Estimates, from a fitted model

# ML-estimated band gap [eV]; ML-estimated linear thermal expansion coefficient [10⁻⁶/K]; ML-estimated bulk modulus [gigapascals]; ML-estimated highest zone-center phonon frequency [cm-1]; ML-estimated formation enthalpy [eV/atom]
Cs$_{0.9}$Tl$_{0.1}$Br: 5.47 44.2 14 93 -1.95
K2Sn3HgSe8 (P212121): 1.89 19.9 18 260 -0.65
TaFe$_4$ClO$_8$ (#33): 2.00 6.7 100 850 -1.97
Tl2HgBiBrO5: 2.25 17.5 49 630 -0.85
Sb$_{3.95}$P$_{0.05}$Cl$_3$: 1.53 24.1 20 280 -0.48
SnH5CI2.59Br0.41As2: 1.69 25.5 11 2400 -0.17
Mo$_{1.62}$W$_{0.38}$Se$_4$: 1.53 8.7 47 360 -0.76
K1.8Cs0.2Ag2ZrTe4: 1.63 23.3 19 230 -0.84
CdAg$_2$GeSe$_4$: 1.42 5.2 49 280 -0.35
In$_{0.7}$Ni$_{0.3}$TaO$_4$: 3.81 6.1 200 870 -2.58
Bi2Te0.27Se2.73: 0.34 14.9 41 170 -0.28
KVS$_2$O$_7$: 2.52 21.4 27 1200 -1.91
CaCoSb$_6$ (#204): 0.24 14.4 60 230 -0.32
KCdBr$_3$: 4.05 30.2 20 190 -1.48
SrBi2Ti3O10: 3.32 8.9 120 840 -2.73
NaZn4P3 (R-3m): 1.49 19.2 54 330 -0.40
VCl$_{4.5}$I$_{0.5}$: 1.72 30.9 10 480 -1.04
ScZn2O3F: 4.46 9.1 140 720 -2.76
Cs$_2$SnCl$_{4.76}$Br$_{1.24}$: 4.11 39.8 10 300 -1.74
CaNb2O3(AsO4)2: 3.38 6.5 80 1000 -2.38
K$_{1.98}$Cs$_{0.02}$VCuS$_4$: 1.86 25.4 24 490 -1.08
Na$_2$Pb$_4$O$_9$: 2.19 15.9 90 610 -1.17
RuS1.568Se0.392: 1.26 7.6 180 430 -0.68
Sr2SiF8 (C2/m): 10.55 18.7 61 730 -3.97
GaSb$_{0.9}$P$_{0.1}$: 0.75 6.6 60 320 -0.24
K(AgO)$_2$: 1.53 24.3 46 520 -0.62
BaAgScSe3: 1.75 15.0 51 230 -1.64
Ba4Mn3S9Cl2: 1.66 15.3 41 430 -1.67
Sn0.08C3.92H6O3: 4.50 29.0 11 3400 -0.49
CuRhGe$_{0.95}$Sn$_{0.05}$S$_4$: 1.03 10.1 90 410 -0.52
FeZn$_3$P$_{0.7}$As$_{2.3}$: 0.75 12.1 72 340 -0.31
Na$_2$Sr$_{0.8}$Eu$_{0.2}$GeS$_4$: 2.71 20.2 35 410 -1.41